Mo(110)/TeO2(101) (paratellurite structure) interface by ML-r2SCAN+rVV10 with HSE06 band edges => electron barrier 1.77 eV
Ir(001) on Li2SiO3(100) (lithium metasilicate structure) by ML-r2SCAN+rVV10 with HSE06 band edges => electron barrier 3.63 eV